| compound | symmetry | theory | volume per atom [A^3/atom] |
|---|---|---|---|
| Pr₆Pd₁₃Cd₄ intermetallic | Im-3m | ML-DFT (r2SCAN) | 20.5 |
| Sr₅O₈ (strontium oxide) | R-3m | ML-hybrid DFT (HSE06) | 15.7 |
| Cd2(SO4)(OCs)2 | P21/c | ML-DFT (r2SCAN) | 19.1 |
| NdY₂Si₂ (neodymium yttrium silicide) | P321 | ML-DFT-PBEsol | 24.5 |
| Ti₆MnMg intermetallic | Pnma | ML-DFT (r2SCAN) | 17.1 |
| Ba₃Mn₃S₈ (barium manganese sulfide) | P-1 | ML-r²SCAN+U | 23.8 |
| Pd₉Ni₂Cu₄Ga₆Ca₃ | P3m1 | ML-DFT (r2SCAN) | 15.9 |
| ordered K₀.₅Na₄.₅Nb₂N₇ | P4/mmm | ML-DFT (r2SCAN) | 15.1 |
| Li₂SiHF₆ | C2/m | ML-DFT (r2SCAN) | 9.63 |
| Ca₃CoCu intermetallic | P2₁/m | ML-DFT (r2SCAN) | 26.8 |
| YSn₂ intermetallic | Cmcm | ML-vdW-DF-cx | 25.3 |
| NiGaSi₂ (nickel gallium silicide) | P3m1 | ML-DFT (r2SCAN) | 15.3 |